A fitted model's guesses for possibly hypothetical materials (not first-principles results).

[ML-r2SCAN] iridium in Im-3m, #229, single chromium impurity atom: solution energy relative to the elemental solute = -1.0 eV
[ML-r2SCAN] La4Ta3NbO16 in P2_1/c, #14: average electron effective mass = 4 m₀
[ML-HSE06] Cs4LaLuAg2F12 in Fm-3m, #225: estimated energy band gap = 4.9 eV
[ML-r2SCAN+rVV10] single-layer arsenene/Cd(0001): energy per unit area to separate the interface into unrelaxed slabs = 0.4 J m-2
[ML-r2SCAN] LiInCaF6 in P312, #149: formation energy = -3.4 eV atom⁻¹
[ML-HSE06] amorphous Al46Si38Y16 oxide (remark: a learned potential made the glass): estimated band gap including tail states = 5.6 eV
[ML-r2SCAN with HSE06 band edges] YAs deposited on ZnO(0001) (remark: this method failed a lab check): n-type Schottky barrier = -0.6 eV
[ML-r2SCAN] Dy2FePd in Fm-3m: r2SCAN plasma frequency = 3.6 eV
[ML-r2SCAN] U2TeO2 in Pnma, #62: estimated energy band gap = 0.1 eV
[ML-r2SCAN] YScCS in P63mc, (10-10) surface, from the bulk band edges: IP = 4.2 eV
[ML-r2SCAN+rVV10] Sr8Ca3Zn7Se18 in Cm: bulk modulus K = 47 GPa
[ML-r2SCAN] amorphous Si62Ti21Ta17 oxynitride with 15% N (remark: a learned potential made the glass): formation energy per atom = -2.6 eV atom⁻¹
[ML-r2SCAN+rVV10] melt-quenched amorphous 53TiO2–42HfO2–5ZrO2 (mol%) (remark: a learned potential made the glass): modulus of elasticity = 135 GPa
[ML-r2SCAN+rVV10] melt-quenched amorphous 56.2GeO2–26SiO2–13.5TeO2–4.2La2O3 (mol%) (remark: a learned potential made the glass): modulus of elasticity = 55 GPa
[ML-r2SCAN+rVV10] K3GdF6 (110) in C2, #5: surface energy per unit area = 0.4 J m-2
[ML-HSE06] melt-quenched amorphous Si0.87Ta0.13O1.451N0.409 (remark: a learned potential made the glass): estimated band gap including tail states = 3.6 eV